Estimates, from a fitted model

For each compound: ML-estimated formation enthalpy [eV/atom]; ML-estimated volume per atom [Å³]
UY [Fm-3m], 0.02, 27.6
PuS2, -1.9, 20.7
PaSb4, -0.40, 27.8
AcF3, -4.4, 15.34
ThN2 [P6/mmm], -1.5, 13.66
BaPo, -1.8, 44.5
PaNaO3, -3.3, 14.60
YUMoPO9, -3.0, 14.06
PuCu3AuSe2S, -0.69, 19.09
Np3H2, -0.25, 17.26
PuIr3 [P63/mmc], -0.54, 16.92
U2GeH4O10, -2.2, 12.77
Th13O34, -3.6, 13.96
LiUO3, -3.2, 12.62
Eu6Th6Si2O25, -3.8, 14.10
NpO3, -3.0, 16.28